Calculated results with some random noise added

compound, space group, system, method, remark, result
alpha-Al2O3, "R-3c, rhombohedral", Ca_Al-Cu_i associate, approximate HSE06, -, (0/+) CTL above the VBM 2.97 eV
monoclinic HfO2, P21/c, Ta on Hf's site, approximate HSE06, -, (0/+) CTL above the VBM 4.18 eV
ZrHfO4, "Pc, monoclinic", "N_O-Y_Hf associate, modeled as an ordered alloy", approximate HSE06, the host may rearrange around N_O–Y_Hf(+4); N_O–Y_Hf(+4) may not be converged, (3+/4+) CTL above the VBM 1.56 eV
alpha-quartz SiO2, -, Al_Si-Sn_Si associate, approximate HSE06, some electrons of Al_Si–Sn_Si(-2) may be the host's own, (2-/-) CTL above the VBM 7.03 eV